Pt₆Ru₃Hg₆CdV₃ (Pm) by ML-DFT-r2SCAN -> Drude plasma frequency 2.87 eV
amorphous Si₁₄.₇La₁₄.₄Ti₈.₇O₄₉.₈N₁₂.₄ by an ML model of a learned potential -> ρ 4.59 g/cm³
(101)-oriented AgRuZrSc surface (P4mm) by ML-DFT-r2SCAN -> vacuum work function 3.52 eV
WTi₆Sc₂N₉ (R3m), V_{N}⁰ defect, nitrogen chemical potential at its upper limit by ML-DFT-r2SCAN -> defect formation energy 0.92 eV